1. rhombohedral Cu2Ge2O5 (R-3m): ML-r2SCAN formation energy -1.21 eV per atom
2. hexagonal Lu5HfIn3AsRu (P-62m): ML-r2SCAN formation energy -0.67 eV per atom
3. monoclinic magnesium europium iodide Mg2EuI4 (P2_1/m): ML-r²SCAN+rVV10 formation energy -1.32 eV per atom
4. (PO)(B2F7) (P1): ML-r²SCAN+rVV10 formation energy -2.74 eV per atom
5. orthorhombic Sc-Ag-Al compound ScAgAl2 (Cmcm): ML-r2SCAN formation energy -0.37 eV per atom
6. tetragonal K3Be12CuSb9As3 (P4/nmm): ML-r²SCAN+rVV10 formation energy -0.21 eV per atom
7. Os8Si8BiAs3P12 (P21/m): ML-r²SCANh formation energy -0.46 eV per atom
8. CaLaZrVIr (R-3m): ML-r2SCAN formation energy -0.31 eV per atom
9. rhombohedral calcium yttrium zirconium oxide CaY2ZrO6 (R3): ML-r2SCAN formation energy -3.70 eV per atom
10. orthorhombic Zr4TaWTc4C5 (Pma2): ML-r2SCAN formation energy -0.60 eV per atom
11. monoclinic Bi2Sn2O7 (bismuth stannate) (C2/m): ML-r2SCAN formation energy -1.47 eV per atom
12. triclinic lanthanum lutetium titanium nitride La2LuTi2N5 (P1): ML-r2SCAN formation energy -1.74 eV per atom